Task: estimate the ML-r2SCAN with HSE06 band edges result for the point defect O_i in Rb8Ta2O9 [P-1, no. 2] (in the growth that favours it most) (remark: further charges may be stable).
Answer: formation energy in the +2 charge state with the Fermi level at the valence band maximum 1.37 eV

Q: What does ML-r2SCAN with HSE06 band edges give for the point defect P_O in HgGe2O5 [P-1, no. 2] (in the growth that favours it most) (remark: further charges may be stable)?
A: The formation energy in the +2 charge state with the Fermi level at the valence band maximum is 2.17 eV.

Task: estimate the ML-r2SCAN with HSE06 band edges result for the point defect Sn_Ge in Zn2GeSnP4 [I-4, no. 82] (in the growth that favours it most) (remark: further charges may be stable).
Answer: formation energy in the +2 charge state with the Fermi level at the valence band maximum 1.17 eV

Q: What does ML-r2SCAN+rVV10 with HSE06 band edges give for the point defect N_S in GeS2 [P21/c, no. 14] (in the growth that favours it most) (remark: further charges may be stable)?
A: The formation energy in the +2 charge state with the Fermi level at the valence band maximum is 2.15 eV.

Q: What does ML-r2SCAN+rVV10 with HSE06 band edges give for Sb on Mo's site in Mo2SeS3 [P3m1] (in the growth that favours it most) (remark: further charges may be stable)?
A: The formation energy in the +2 charge state with the Fermi level at the valence band maximum is 3.22 eV.

Q: What does ML-r2SCAN with HSE06 band edges give for the point defect N_O in Mg3Zr2O7 [Cmcm, no. 63] (in the growth that favours it most) (remark: further charges may be stable)?
A: The formation energy in the +2 charge state with the Fermi level at the valence band maximum is -0.62 eV.

Task: estimate the ML-r2SCAN with HSE06 band edges result for the point defect Ti_Ta in M-LiTa3O8 (in the growth that favours it most) (remark: further charges may be stable).
Answer: formation energy in the +2 charge state with the Fermi level at the valence band maximum -0.13 eV

Task: estimate the ML-r2SCAN+rVV10 with HSE06 band edges result for interstitial Se in Be9As2SeS5 [Cm] (in the growth that favours it most) (remark: further charges may be stable).
Answer: formation energy in the +2 charge state with the Fermi level at the valence band maximum 3.45 eV

Task: estimate the ML-r2SCAN with HSE06 band edges result for the point defect Mg_In in Na2InBS4 [I-4, no. 82] (in the growth that favours it most) (remark: further charges may be stable).
Answer: formation energy in the +2 charge state with the Fermi level at the valence band maximum 0.58 eV

Task: estimate the ML-r2SCAN with HSE06 band edges result for the point defect Mg_Y in YAgGe2S6 [C2/c, no. 15] (in the growth that favours it most) (remark: further charges may be stable).
Answer: formation energy in the +2 charge state with the Fermi level at the valence band maximum 0.80 eV

Q: What does ML-r2SCAN with HSE06 band edges give for the point defect Sc_i in ScSbO4 [I41/amd, no. 141] (in the growth that favours it most) (remark: further charges may be stable)?
A: The formation energy in the +2 charge state with the Fermi level at the valence band maximum is -1.38 eV.

Q: What does ML-r2SCAN+rVV10 with HSE06 band edges give for the point defect Sb_N in ThNBr [P4/nmm, no. 129] (in the growth that favours it most) (remark: further charges may be stable)?
A: The formation energy in the +2 charge state with the Fermi level at the valence band maximum is 0.65 eV.

Task: estimate the ML-r2SCAN with HSE06 band edges result for the point defect V_Si in ZnAl2SiAs4 [I-42m, no. 121] (in the growth that favours it most) (remark: further charges may be stable).
Answer: formation energy in the +2 charge state with the Fermi level at the valence band maximum 1.47 eV

Task: estimate the ML-r2SCAN with HSE06 band edges result for the point defect S_Al in AgAlSeS [Cc, no. 9] (in the growth that favours it most) (remark: further charges may be stable).
Answer: formation energy in the +2 charge state with the Fermi level at the valence band maximum 2.54 eV

Task: estimate the ML-r2SCAN with HSE06 band edges result for the point defect Cr_Ti in MgTi2O5 [Cmcm, no. 63] (in the growth that favours it most) (remark: further charges may be stable).
Answer: formation energy in the +2 charge state with the Fermi level at the valence band maximum -2.23 eV

Task: estimate the ML-r2SCAN with HSE06 band edges result for the point defect V_Al in Na2GaAlS4 [I-4, no. 82] (in the growth that favours it most) (remark: further charges may be stable).
Answer: formation energy in the +2 charge state with the Fermi level at the valence band maximum 0.48 eV

Task: estimate the ML-r2SCAN+rVV10 with HSE06 band edges result for V on In's site in AgCd2InSe4 [I-42m] (in the growth that favours it most) (remark: further charges may be stable).
Answer: formation energy in the +2 charge state with the Fermi level at the valence band maximum 0.55 eV

Q: What does ML-r2SCAN with HSE06 band edges give for Sb on Mo's site in Mo2O4(P2O7) [Pnma] (in the growth that favours it most) (remark: further charges may be stable)?
A: The formation energy in the +2 charge state with the Fermi level at the valence band maximum is 0.40 eV.

Task: estimate the ML-r2SCAN with HSE06 band edges result for the point defect Al_La in LaAlO3 [R-3c, no. 167] (in the growth that favours it most) (remark: further charges may be stable).
Answer: formation energy in the +2 charge state with the Fermi level at the valence band maximum 2.37 eV

Task: estimate the ML-r2SCAN with HSE06 band edges result for the point defect Fe_Ga in ordered Ga0.25Al0.75P [P-43m, no. 215] (in the growth that favours it most) (remark: further charges may be stable).
Answer: formation energy in the +2 charge state with the Fermi level at the valence band maximum 1.85 eV

Q: What does ML-r2SCAN with HSE06 band edges give for the point defect As_In in ordered In0.25Ga0.75As [P-43m, no. 215] (in the growth that favours it most) (remark: further charges may be stable)?
A: The formation energy in the +2 charge state with the Fermi level at the valence band maximum is 0.31 eV.

Task: estimate the ML-r2SCAN with HSE06 band edges result for the point defect S_F in AlF3 [R-3c, no. 167] (in the growth that favours it most) (remark: further charges may be stable).
Answer: formation energy in the +2 charge state with the Fermi level at the valence band maximum -3.09 eV

Task: estimate the ML-r2SCAN+rVV10 with HSE06 band edges result for the point defect N_Te in smirnite (Bi2O2(TeO3)) (in the growth that favours it most) (remark: further charges may be stable).
Answer: formation energy in the +2 charge state with the Fermi level at the valence band maximum 1.95 eV

Task: estimate the ML-r2SCAN with HSE06 band edges result for S on F's site in HfF4 [P21/c] (in the growth that favours it most) (remark: further charges may be stable).
Answer: formation energy in the +2 charge state with the Fermi level at the valence band maximum -4.03 eV